These calculated values have been blurred a little, so none is exact

approximate HSE06 gives the complex formed by the F interstitial and a Mg atom occupying a Si lattice site in 4H-silicon carbide [P63mc, No. 186] a binding energy (positive if they attract) (Fermi level at the valence band's top) of 1.71 eV.
approximate HSE06 predicts that the complex formed by a Sc atom occupying a Ga lattice site and a Li atom occupying a Ga lattice site in gallium nitride has a binding energy (positive if they attract) (Li_Ga(+1) + Sc_Ga(0) → Li_Ga–Sc_Ga(+1)) of 0.01 eV.
approximate HSE06 gives the complex formed by a N atom occupying an O lattice site and a N atom occupying an O lattice site in HZO [Pc, No. 7] (compositionally ordered alloy) a binding energy (positive if they attract) (between neutral defects) of 1.84 eV.
approximate HSE06 predicts that La on Al's site next to Si on Al's site in alpha-Al2O3 [R-3c] has a binding energy (positive if they attract) (Fermi level at the valence band's top) of 0.04 eV.
approximate r2SCAN gives migration of the Zn interstitial in cuprite copper(I) oxide (q=0) a migration barrier (in all three dimensions) of 0.76 eV.